Surrogate-model predictions for real and hypothetical materials (not simulated directly)

dicalcium germanide (001)/copper indium sulfide (110) heterojunction
functional: ML-r²SCAN+rVV10 with HSE06 band edges
valence offset (film less substrate): 0.94 eV

lead sulfide (100)/copper gallium sulfide (110) heterojunction
functional: ML-r²SCAN+rVV10 with HSE06 band edges
valence offset (film less substrate): 0.33 eV

triclinic HZO(101) [baddeleyite (-101)]/copper indium diselenide (110) heterojunction
functional: ML-r²SCAN+rVV10 with HSE06 band edges
valence offset (film less substrate): -2.65 eV

R-3m NaYS2(0001) on Fm-3m CeO2(110), fit 2
functional: ML-r²SCAN+rVV10 with HSE06 band edges
valence offset (film less substrate): 1.13 eV

cobalt triantimonide (110)/tantalum(V) nitride (001) heterojunction
functional: ML-r²SCAN+rVV10 with HSE06 band edges
valence offset (film less substrate): 1.61 eV

I4/mmm Sr3Ti2O7(001) on C2/c V2Se9(110)
functional: ML-r²SCAN+rVV10 with HSE06 band edges
valence offset (film less substrate): -0.87 eV

hexagonal molybdenum ditelluride (0001)/Cu2CdGeTe4(110) heterojunction
functional: ML-r²SCAN+rVV10 with HSE06 band edges
valence offset (film less substrate): -0.30 eV

boron arsenide (110)/copper indium sulfide (101) heterojunction, fit 2
functional: ML-r²SCAN+rVV10 with HSE06 band edges
valence offset (film less substrate): 0.37 eV